Machine-learning estimates, not calculations

C at an interstitial site complexed with a Si-for-O substitution in monoclinic Ga2O3 was studied in surrogate HSE06, where its E_bind (Fermi energy at mid-gap, positive = bound) equals 0.61 eV. Within estimated HSE06, a Nb-for-In substitution complexed with a Be-for-In substitution in c-In2O3 is found to have an E_bind (neutral defects, positive = bound) of 2.49 eV. Within surrogate HSE06, Se on Si's site next to interstitial Li in diamond cubic Si (space group Fd-3m) is found to have an E_bind ((Se_{Si}-Li_{i})^+ formed from Se_{Si}^0 + Li_{i}^+, positive = bound) of 0.49 eV. Within ML-estimated HSE06, a N-for-O substitution complexed with a N-for-O substitution in m-HfO2 is found to have an E_bind ((N_{O}-N_{O})^3+ formed from N_{O}^+ + N_{O}^2+, positive = bound) of 3.45 eV. Within ML-HSE06, N on O's site next to Si on Zn's site in InGaZnO4 (space group P2/m) (an ordered alloy) is found to have an E_bind ((N_{O}-Si_{Zn})^4+ formed from N_{O}^2+ + Si_{Zn}^2+, positive = bound) of -0.96 eV. A S-for-C substitution complexed with a K-for-Si substitution in β-SiC was studied in ML-predicted HSE06, where its E_bind ((K_{Si}-S_{C})^- formed from K_{Si}^3- + S_{C}^2+, positive = bound) equals 3.01 eV. Within ML-estimated HSE06, a Ti-for-Ga substitution complexed with a C-for-N substitution in GaN is found to have an E_bind ((C_{N}-Ti_{Ga})^0 formed from C_{N}^- + Ti_{Ga}^+, positive = bound) of 0.75 eV. Within ML-predicted HSE06, a Si-for-As substitution complexed with a Hf-for-Ga substitution in GaAs is found to have an E_bind (neutral defects, positive = bound) of 1.76 eV. Within ML-estimated HSE06, F on Se's site next to Mo on W's site in 2H-WSe2 (space group P63/mmc) is found to have an E_bind ((F_{Se}-Mo_{W})^0 formed from F_{Se}^0 + Mo_{W}^0, positive = bound) of 0.11 eV. Within ML-predicted HSE06, C at an interstitial site complexed with a Be-for-Al substitution in corundum (Al2O3) is found to have an E_bind ((Be_{Al}-C_{i})^2- formed from Be_{Al}^- + C_{i}^-, positive = bound) of 0.07 eV. Within estimated HSE06, B on Al's site next to O on N's site in wurtzite AlN (space group P63mc) is found to have an E_bind ((B_{Al}-O_{N})^- formed from B_{Al}^0 + O_{N}^-, positive = bound) of 0.9 eV. Within estimated HSE06, a Ge vacancy defect complexed with a S-for-O substitution in hexagonal GeO2 is found to have an E_bind ((S_{O}-Vac_{Ge})^2+ formed from S_{O}^2+ + Vac_{Ge}^0, positive = bound) of 7.48 eV. Na at an interstitial site complexed with an Y-for-Zr substitution in ZrHfO4 (space group No. 7) (ordered alloy) was studied in ML-HSE06, where its E_bind (neutral defects, positive = bound) equals 4.98 eV. Within ML-estimated HSE06, a Si vacancy defect complexed with a Cd-for-Si substitution in α-quartz SiO2 (space group No. 154) is found to have an E_bind ((Cd_{Si}-Vac_{Si})^2+ formed from Cd_{Si}^+ + Vac_{Si}^0 + h⁺, positive = bound) of 3.71 eV. Vanadium (V, which isn't a vacancy) on Ge's site next to Zn on Ge's site in diamond-cubic Ge (space group Fd-3m) was studied in ML-predicted HSE06, where its E_bind ((vanadium_{Ge}-Zn_{Ge})^- formed from vanadium_{Ge}^+ + Zn_{Ge}^2-, positive = bound) equals 0.91 eV. K at an interstitial site complexed with a Ta-for-Zr substitution in monoclinic ZrO2 (space group No. 14) was studied in ML-HSE06, where its E_bind (neutral defects, positive = bound) equals 0.33 eV.